# Predictions of a model fitted to DFT for possibly hypothetical materials (not first-principles results)

According to ML-r²SCAN+rVV10 with HSE06 band edges, a Pt (111) contact on LaBr₃ (101̄0) (remark: this method failed a lab check) has a Schottky barrier to the conduction band of 2.01 eV.

At the ML-r²SCAN+rVV10 with HSE06 band edges level, a PdSb₂ (100) contact on GaSb (110), lattice match 2 (remark: this method failed a lab check) shows a Schottky barrier to the conduction band of 0.67 eV.

At the ML-r²SCAN+rVV10 with HSE06 band edges level, Pnma PtSi(100) on Fd-3m ZnGa2O4(110) (remark: this method failed a lab check) shows a Schottky barrier to the conduction band of 0.86 eV.

At the ML-r²SCAN+rVV10 with HSE06 band edges level, a δ-NbN (100) contact on Si (111) (remark: this method failed a lab check) shows a Schottky barrier to the conduction band of 0.76 eV.